ML-r²SCAN gives the (01-1) surface of WMo2N in P-1, #2 a surface energy of 2.61 J/m2.
ML-r²SCAN+rVV10 predicts that the (10-10) surface of AlN in P63mc has a surface energy of 2.67 J/m2.
ML-r²SCAN predicts that the (301) surface of Ti6NiRh in I4/mmm has a surface energy of 2.06 J/m2.
ML-r²SCAN predicts that the (10-17) surface of Y2Co3Si in R-3m has a surface energy of 1.45 J/m2.
ML-r²SCAN predicts that the (001) surface of GdAlO3 in Pnma has a surface energy of 1.75 J/m2.
ML-r²SCAN predicts that the (10-17) surface of MgZrRe3Os in R3m has a surface energy of 2.65 J/m2.
ML-r²SCAN gives the (010) surface of KTlSiTe3 in C2/m, #12 a surface energy of 0.13 J/m2.
ML-r²SCAN predicts that the (010) surface of ZrPd4Sb in Cmmm, #65 has a surface energy of 0.82 J/m2.
ML-r²SCAN predicts that the (0001) surface of Sm2Rh3Mn in R-3m, #166 has a surface energy of 1.63 J/m2.
ML-r²SCAN+rVV10 predicts that the (110) surface of CaGa2Br8 in C2/m, #12 has a surface energy of 0.12 J/m2.
ML-r²SCAN predicts that the (2-1-12) surface of Sc2TiV6Fe2Ru3 in P-31m, #162 has a surface energy of 2.44 J/m2.
ML-r²SCAN+rVV10 gives the (101) surface of Hg2GeSiSb4 in I-4, #82 a surface energy of 0.54 J/m2.
ML-PBEsol predicts that the (10-12) surface of ThIr4Ge in P6/mmm has a surface energy of 1.92 J/m2.
ML-r²SCAN predicts that the (010) surface of SrCu2GeS4 in I222, #23 has a surface energy of 0.27 J/m2.
ML-r²SCAN gives the (010) surface of CuPd2Se2 in Ibam, #72 a surface energy of 0.38 J/m2.
ML-r²SCAN predicts that the (101) surface of tribarium silicate in I4/mcm, #140 has a surface energy of 0.79 J/m2.
ML-r²SCAN+U gives the (100) surface of Tl3VO6 in C2, #5 a surface energy of 0.40 J/m2.
ML-r²SCAN predicts that the (110) surface of K6Si2O7 in Pbcn, #60 has a surface energy of 0.50 J/m2.
ML-r²SCAN predicts that the (10-12) surface of Hf3ThN4 in P6_3/mmc, #194 has a surface energy of 1.82 J/m2.
ML-r²SCAN gives the (131) surface of TiV2Tc2Co in Cmmm, #65 a surface energy of 2.82 J/m2.
ML-r²SCAN+rVV10 predicts that the (11-20) surface of Mg2TeO in P3m1 has a surface energy of 0.49 J/m2.
ML-r²SCAN+rVV10 gives the (201) surface of Sc2Pt2Pd in P4/mbm, #127 a surface energy of 1.65 J/m2.
ML-r²SCAN gives the (-111) surface of ZnAlCrO4 in P-1 a surface energy of 1.61 J/m2.
ML-r²SCAN predicts that the (102) surface of CaGa2O4 in P21/m has a surface energy of 0.94 J/m2.
ML-r²SCAN+rVV10 gives the (21-3) surface of Sr3Gd(CN2)2F5 in P1, #1 a surface energy of 0.73 J/m2.
ML-r²SCAN predicts that the (112) surface of ZrPd2Al5 in I4/mmm has a surface energy of 1.65 J/m2.
ML-r²SCAN predicts that the (010) surface of Na10AsPS8Cl4 in Imm2, #44 has a surface energy of 0.27 J/m2.
ML-r²SCAN+rVV10 predicts that the (10-2) surface of C7H14ClNO2 in P2_1/m, #11 has a surface energy of 0.13 J/m2.
ML-r²SCAN+rVV10 predicts that the (001) surface of Sc4TaV2Zn2Os2 in P42/mmc has a surface energy of 1.84 J/m2.
ML-r²SCAN+rVV10 gives the (100) surface of MgPdIn in F-43m a surface energy of 1.18 J/m2.
ML-r²SCAN+rVV10 predicts that the (0001) surface of AlInTe2Se in P3m1 has a surface energy of 0.12 J/m2.
ML-r²SCAN+rVV10 predicts that the (100) surface of RhSb2O6 in P42/mnm has a surface energy of 1.13 J/m2.